Crystal & Space group & Functional & Remark & Result \\
\hline
MoPt2Si3 on InGaP2(110) & - & ML-r2SCAN & - & energy per unit interface area 0.82 J/m^2 \\
monoclinic TiSn$_2$O$_6$ & #15 & ML-DD-r2SCANH & - & predicted band-gap energy 4.97 eV \\
In$_{0.0625}$Al$_{0.9375}$As$_{0.25}$Sb$_{0.75}$/Al$_{0.4375}$Ga$_{0.5625}$As$_{0.0625}$Sb$_{0.9375}$ heterojunction on InAs(001) & - & ML-HSE06 + spin-orbit coupling & this method failed a lab check & valence band step from Al$_{0.4375}$Ga$_{0.5625}$As$_{0.0625}$Sb$_{0.9375}$ to In$_{0.0625}$Al$_{0.9375}$As$_{0.25}$Sb$_{0.75}$ -0.32 eV \\
KTlSb5RhSe2S8 & P-1 & ML-r2SCAN+rVV10 & - & heat of formation -0.50 eV/atom \\